Estimates for ideal, clean interfaces

| Formula | Theory | Remark | W_sep [J m⁻²] |
|---|---|---|---|
| F-43m AlSb(110)/I-43m Li3NbO4(110) stack | ML-predicted r2SCAN+rVV10 | - | 0.7 |
| P63/mcm Hf5Si3(10-10) on P6/mmm YbSi2(10-11) | ML-predicted r2SCAN+rVV10 | - | 2.9 |
| P63/mmc Ti(10-11)/Fm-3m CaF2(110) stack | ML-predicted r2SCAN+rVV10 | this method failed a lab check: work of separation | 1 |
| Fm-3m CoSi2(110)/Fd-3m Bi2Ir2O7(100) stack | ML-predicted r2SCAN+rVV10 | - | 2.1 |
| I4/mmm Pa(110)/Fd-3m LiGa(110) stack | ML-predicted r2SCAN+rVV10 | - | 2.7 |
| Pnma SrSnO3(001)/Pbca PdS2(001) stack | ML-predicted r2SCAN+rVV10 | - | 0.4 |
| Pd(001) on ZnTiO3(10−14) (ilmenite structure) | ML-predicted r2SCAN+rVV10 | this method failed a lab check: a work of adhesion's change between two substrates | 1.2 |
| P-3m1 HfS2(0001) on Immm Li2PdO2(001) | ML-predicted r2SCAN+rVV10 | - | 0.4 |